Properties predicted by machine learning for known or invented materials (not calculations)

[ML-BEEF-vdW, on RPBE's structures] Pb3Po24CeTe20Se5S3(001) surface (Cm, #8): E_ads(O) from BEEF-vdW = 1.12 eV
[ML-RPBE] Tb2V2C3 (C2/m), (001) surface: E_ads(O) from RPBE = -2.49 eV
[ML-RPBE] Mg2Ni4Ga3(001) surface (Cmce, #64): E_ads(O) from RPBE = -0.40 eV
[ML-r²SCAN] TiNb4S8 (P63/mmc), (10-10) surface: r2SCAN Ead(CO) = -1.95 eV
[an ML model of the study of adsorption in HSE06 (starting from r2SCAN's structures)] BaMn2As2(112) surface (P4/nmm, #129): energy of sulfur adsorption with the Heyd–Scuseria–Ernzerhof (HSE06) functional = -0.95 eV
[an ML model of the study of adsorption in HSE06+D4 (starting from r2SCAN+rVV10's structures)] NaCl-type DySe(100) surface: adsorption energy of oxygen from HSE06 with the D4 dispersion correction = -1.03 eV
[ML-RPBE] Pd15La16(110) surface (Fm-3m, #225): E_ads(N) from RPBE = -1.54 eV
[ML-RPBE] Ru2Rh3Pt3 (Immm), (110) surface: E_ads(N) from RPBE = -0.39 eV
[ML-r²SCAN] Tb2Al(001) surface (I4/mmm, #139): r2SCAN Ead(CO) = -3.03 eV
[ML-r²SCAN] Ti2Ta5W2Zn2B16(0001) surface (R-3m, #166): E_ads(H) from r2SCAN = -0.35 eV
[an ML model of the study of adsorption in HSE06+D4 (starting from r2SCAN's structures)] MgTiO3(01-12) surface (R-3, #148): adsorption energy of hydrogen from HSE06 with the D4 dispersion correction = 0.27 eV
[ML-RPBE] V12Rh57Ir3C(0001) surface (P31m, #157): E_ads(H) from RPBE = -0.55 eV